1. LiB6Si [Amm2], at 300 K: ML-DFT (r2SCAN) tunnelling percent of conductivity 1.1
2. I-42d AgInTe2(001) on I-42d SiO2(110): ML-r2SCAN+rVV10 shortest distance across 2.02 Å
3. TiPd6Ag [P4/mmm]: ML-DFT (r2SCAN) (remark: probably metallic, and in good metals electrons carry most of the heat) minimum lattice thermal conductivity 0.84 W/(m K)
4. CuZn6AlTe2S6 [Cm]: ML-DFT (r2SCAN) hole Frohlich coupling 0.96
5. CsK4LiGa2F12 [P42]: ML-r2SCAN shifted to the HSE06 gap+SOC birefringence at long wavelengths 0.0019
6. K2As2Te3S [P1]: ML-r2SCAN+rVV10 shifted to the HSE06 gap birefringence at 589 nm 1.39
7. SrMgZn2O6 [I-42m]: ML-r2SCAN+U shifted to the HSE06 gap refractive index at 589 nm (across c) 1.81
8. Pd14NiFeO16 [P4/mmm]: ML-r2SCAN+U largest spin moment within a sphere 3.70 μB